Surrogate-model predictions

crystal & symmetry & case & method & remark & result \\
\hline
4H-SiC & - & vanadium on the Si site complexed with Mn in an interstitial position & ML-HSE & - & binding energy (positive if they attract) (vanadium_Si(+1) + Mn_i(+2) → vanadium_Si–Mn_i(+3)) 0.18 eV \\
HfO2 & Pca21 & As on O's site next to Ti on Hf's site & ML-estimated HSE & shallow levels aren't counted & transition level above valence band (-2/-3) 5.48 eV \\
diamond cubic Si & Fd-3m & interstitial Co next to interstitial Co & ML-predicted HSE & shallow levels aren't counted & transition level above valence band (+2/+1) 0.64 eV \\
corundum Al₂O₃ & R-3c & migration of the Ba interstitial, charge state +2 & surrogate r²SCAN & - & migration barrier 3.36 eV \\